{"compound": "Hf3Ge2 on InAlAs2(110)", "method": "ML-r2SCAN", "specific interfacial energy [J/m^2]": 0.7}
{"compound": "CdAsP", "space_group": "Cc", "method": "ML-r²SCAN and r²SCAN+rVV10", "total (electronic + ionic) dielectric constant": 14}
{"compound": "Ta", "space_group": "P63/mmc", "system": "dilute Fe solute", "method": "ML-r2SCAN", "solution energy relative to the elemental solute [eV]": 0.4}
{"compound": "Ca₂TiReO₆ (100)", "space_group": "No. 14", "method": "ML-r2SCAN", "surface formation energy [J/m^2]": 1.5}